Machine-learning estimates, not calculations

ML-predicted r2SCAN+rVV10 run on GeAsSe(001) (Pnna) grown on LaAlO3(110) (Pm-3m) finished: separation work = 0.32 J/m²
ML-predicted r2SCAN+rVV10 run on Ca(001) on PbWO4(001) (scheelite type) (remark: this method failed a lab check: a work of adhesion's change between two substrates) finished: ideal work of separation (W_sep) = 1.47 J/m²
ML-predicted r2SCAN+rVV10 run on Fd-3m Bi2Ru2O7(110) on Pm-3m RuAl(110) finished: separation work = 2.77 J/m²
ML-predicted r2SCAN+rVV10 run on I4/mmm Mn2Au(110) on I4/mmm Tb2O2Te(102) (remark: this method failed a lab check: work of separation) finished: separation work = 1.2 J/m²
ML-predicted r2SCAN+rVV10 run on Y(0001) on BaF2(111) (fluorite type) (remark: this method failed a lab check: a work of adhesion's change between two substrates) finished: ideal work of separation (W_sep) = 0.85 J/m²
ML-predicted r2SCAN+rVV10 run on Ru7B3(11-20) (P63mc) grown on LiC(101) (Immm) (remark: this method failed a lab check: work of separation) finished: separation work = 2.06 J/m²
ML-predicted r2SCAN+rVV10 run on CuSbS2(100) (Pnma) grown on CdSe(11-20) (P63mc) finished: separation work = 0.36 J/m²
ML-predicted r2SCAN+rVV10 run on I4/m Ti5Se4(100) on Pnma SrY2O4(001) (remark: this method failed a lab check: work of separation) finished: separation work = 1.29 J/m²
ML-predicted r2SCAN+rVV10 run on Ir(111) (Fm-3m) grown on SiO2(01-11) (P3221) (remark: this method failed a lab check: work of separation) finished: separation work = 1.82 J/m²
ML-predicted r2SCAN+rVV10 run on Zn(0001) on B-terminated Ta2B(001) (CuAl2 type) (remark: this method has passed no lab check, and failed one on pairs that react) finished: ideal work of separation (W_sep) = 2.32 J/m²
ML-predicted r2SCAN+rVV10 run on Cd(0001) on TiSi-terminated Ti5Si3(0001) (Mn5Si3 type) (remark: this method has passed no lab check, and failed one on pairs that react) finished: ideal work of separation (W_sep) = 1.78 J/m²
ML-predicted r2SCAN+rVV10 run on Au(100) (Fm-3m) grown on Mo3Si(110) (Pm-3n) finished: separation work = 3.59 J/m²
ML-predicted r2SCAN+rVV10 run on VH2(111) (Fm-3m) grown on CaPtO3(110) (Cmcm) (remark: this method failed a lab check: work of separation) finished: separation work = 3.22 J/m²
ML-predicted r2SCAN+rVV10 run on Cr3C(001) (Pnma) grown on MgSiN2(100) (Pna21) (remark: this method failed a lab check: work of separation) finished: separation work = 3.85 J/m²
ML-predicted r2SCAN+rVV10 run on YB2(10-11) (P6/mmm) grown on ZnSiN2(120) (Pna21) (remark: this method failed a lab check: work of separation) finished: separation work = 2.6 J/m²
ML-predicted r2SCAN+rVV10 run on LaRu2(100) (Fd-3m) grown on TiB2(10-12) (P6/mmm) finished: separation work = 4.31 J/m²
ML-predicted r2SCAN+rVV10 run on Pt2Si(100) (I4/mmm) grown on LaRhO3(001) (Pnma) (remark: this method failed a lab check: work of separation) finished: separation work = 2.52 J/m²
ML-predicted r2SCAN+rVV10 run on FeCo(110) (Pm-3m) grown on Bi2Te3(0001) (R-3m) (remark: this method failed a lab check: work of separation) finished: separation work = 1.28 J/m²
ML-predicted r2SCAN+rVV10 run on Fe(110) on Zr-ended CaZrO3(010) (orthorhombic perovskite structure) (remark: this method failed a lab check: a work of adhesion's change between two substrates) finished: ideal work of separation (W_sep) = 1.74 J/m²
ML-predicted r2SCAN+rVV10 run on RuAl(110) on Zr-terminated ZrB2(0001) (aluminium diboride type) (remark: this method has passed no lab check, and failed one on pairs that react) finished: ideal work of separation (W_sep) = 4.71 J/m²
ML-predicted r2SCAN+rVV10 run on PtGe2(110) (Pnnm) grown on CoSi2(110) (Fm-3m) finished: separation work = 2.04 J/m²
ML-predicted r2SCAN+rVV10 run on SiO2(001) (P41212) grown on PdS2(001) (Pbca) finished: separation work = 0.6 J/m²
ML-predicted r2SCAN+rVV10 run on Fm-3m ZrC(100) on Pm-3m SrTiO3(110) (remark: this method failed a lab check: work of separation) finished: separation work = 1.42 J/m²
ML-predicted r2SCAN+rVV10 run on P63/mcm Y5Ge3(0001) on Pm-3m TiRu(111) finished: separation work = 3.46 J/m²